Machine-learning estimates for possibly hypothetical materials (not simulated directly)

Mg4Ta2O9(0001) contacted by Fe(110) | ML-r2SCAN+rVV10 with HSE06 band edges (remark: this method failed a lab check) | electron barrier 2.3 eV
MgNb2O6(010) contacted by Na(110), coincidence cell 3 | ML-r2SCAN+rVV10 with HSE06 band edges (remark: this method failed a lab check) | electron barrier 0.6 eV
Na2S(110) contacted by LaSb(100), coincidence cell 2 | ML-r2SCAN+rVV10 with HSE06 band edges (remark: this method failed a lab check) | electron barrier 0.9 eV
CuBSe2(110) contacted by Pt(100) | ML-r2SCAN+rVV10 with HSE06 band edges (remark: this method failed a lab check) | electron barrier 1.5 eV